Surrogate-model predictions for real and hypothetical materials (not first-principles results).

ML-r²SCAN+rVV10 run on Cs₃AsS₃ [Pmmm], (110) surface plane finished: IP = 3.67 eV
ML-r²SCAN with HSE06 band edges run on BiInO₃ [Pnma], O monovacancy (remark: further charges may be stable) finished: (+1/0) donor level above the valence band = 2.29 eV
ML-r2SCAN meta-GGA run on LaPd2CoGe [P4/nmm] finished: modulus of rigidity = 33.9 GPa
ML-r2SCAN meta-GGA run on Li₂Y₉In₃Si₂F₆ [Immm] finished: modulus of rigidity = 39.1 GPa
ML-r²SCAN+rVV10 run on ScAs₃S₆ [P4̄3m] finished: formation energy = -0.53 eV/atom
ML-r2SCAN meta-GGA run on ScCoPt [P2/c] finished: plasma frequency ω_p = 2.93 eV
ML-HSE06 hybrid DFT run on CaUF6 [Fm-3m], (100) surface, from the bulk band edges finished: IP = 7.35 eV
ML-r²SCAN+rVV10 run on Y3AsI2 [I4/mmm] finished: predicted band gap = 0.00 eV
ML-DFT (PBEsol) run on Ba₃Y₃Ta₉Si₄ [P1] finished: resistivity ρ at 300 K = 152 μΩ cm
ML-r2SCAN meta-GGA run on SiIr₃ [Pm3̄m], (110) surface plane finished: CO adsorption energy (r2SCAN) = -2.29 eV
ML-r²SCAN with HSE06's shift run on WO₃-In₂O₃-GeO₂-SiO₂ glass (19.5 mol% GeO₂, 14.9 mol% In₂O₃ and 14.9 mol% SiO₂, balance WO₃) (remark: a learned potential made the glass; this method failed a lab check) finished: predicted optical band gap (Tauc) = 4.25 eV
ML-r²SCAN+rVV10 with HSE06 band edges run on F4̄3m BeS (100) with an Im3̄m Ta (110) overlayer, coincidence cell 2 (remark: this method failed a lab check) finished: Schottky barrier Φ_n = 1.51 eV
ML-r²SCAN+rVV10 run on CuGaSeS [I4̄] finished: isotropic average of the lattice thermal conductivity tensor at 300 K without isotopic disorder (phonon Boltzmann equation, r2SCAN meta-GGA) = 8.4 W/(m·K)
ML-r²SCAN+rVV10 with HSE06 band edges run on Pt(111) on C(111) (diamond structure) finished: Schottky barrier Φ_n = 3.94 eV
ML-r2SCAN meta-GGA run on La₁₂Co₅Sn [Immm] finished: bulk elastic modulus = 37.6 GPa
ML-r²SCAN with HSE06's shift run on Ge₁₅Sb₂₂Se₄₆Si₁₇ glass (remark: a learned potential made the glass; this method failed a lab check) finished: predicted optical band gap (Tauc) = 1.03 eV
ML-HSE06 hybrid DFT run on SiO₂-Al₂O₃-Sc₂O₃ glass (28.7 mol% Al₂O₃ and 4.7 mol% Sc₂O₃, balance SiO₂) (remark: a learned potential made the glass) finished: predicted E_g (with band tails) = 5.66 eV
ML-r2SCAN meta-GGA run on YBeFe₂Cu₄Ir [P31m] finished: predicted band gap = 0.00 eV
ML-HSE06 hybrid DFT run on C₁₄H₂₆N₂O₁₀ [P1] finished: static dielectric constant = 4.11
ML-r2SCAN meta-GGA run on LiSc₃O₄ [I4/mmm] finished: formation energy = -3.18 eV/atom
ML-r2SCAN meta-GGA run on Ni2TeO5 [C2/c] finished: conduction-band effective mass = 0.41 m₀
ML-r²SCAN+rVV10 with HSE06 band edges run on monolayer SnO/ZrSiS interface (remark: this method failed a lab check) finished: Schottky barrier Φ_n = 2.55 eV
ML-r2SCAN meta-GGA run on ZnO-Y₂O₃-In₂O₃ glass (24.8 mol% Y₂O₃ and 13.1 mol% In₂O₃, balance ZnO) (remark: a learned potential made the glass) finished: static relative permittivity = 16.1
ML-HSE06 hybrid DFT run on Ba₂OSe [Pmmn], H interstitial (remark: further charges may be stable) finished: (0/−1) acceptor level above the valence band = 2.49 eV
ML-r2SCAN meta-GGA run on Zn2HfO4 [Pnma], (011) surface finished: E_surf = 0.89 J m⁻²
ML-HSE06 hybrid DFT run on Mg₃GaN₃ [P6₃/m], (202̄1) surface plane, from the bulk band edges finished: IP = 5.08 eV
ML-r²SCAN+U run on Ba₅In₄MnO₁₄ [P2₁] finished: hole effective mass = 3.7 m₀
ML-r²SCAN+rVV10 run on monolayer MoSi₂N₄/As (0001) interface finished: unrelaxed work of separation W_sep = 0.26 J m⁻²
ML-r²SCAN with hybrid band edges run on amorphous Y₀.₆Zr₀.₄O₁.₇ in contact with GaN (remark: a learned potential made the glass; this method failed a lab check) finished: conduction-band offset ΔE_c (Y₀.₆Zr₀.₄O₁.₇ minus GaN) = 1.48 eV
ML-r2SCAN meta-GGA run on LiCu₂Ni₂ [I4/mmm] finished: bulk elastic modulus = 128 GPa
ML-r2SCAN meta-GGA run on Te-doped Cu at 550 K finished: free energy of solute segregation to grain boundaries = -0.95 eV
ML-r2SCAN meta-GGA run on NiGe–H-terminated diamond (110) interface finished: interfacial energy γ = 0.50 J m⁻²